crystal, space group, theory, conduction-electron spin splitting [meV]
MgCd2ZnS4, #82, ML-r²SCAN+SOC, 0.0